Estimated by a model fitted to DFT

{"formula": "P-3m1 Ag2F(01-11) on Cmcm BaPd(010)", "xc": "ML-estimated r²SCAN+rVV10", "interfacial work of separation [J/m²]": 1.78}
{"formula": "I4/mcm Ta2Ni(110) on I4/mmm Th2N2Te(102)", "xc": "ML-estimated r²SCAN+rVV10", "remark": "this method failed a lab check: work of separation", "interfacial work of separation [J/m²]": 2.51}
{"formula": "cubic BeSe (111)A/cubic ZnS (111)A interface", "xc": "ML-estimated r²SCAN+rVV10", "interfacial work of separation [J/m²]": 1.13}
{"formula": "rhombohedral Ni3C (10-14)/cubic YIr2 (111) interface", "xc": "ML-estimated r²SCAN+rVV10", "interfacial work of separation [J/m²]": 4.12}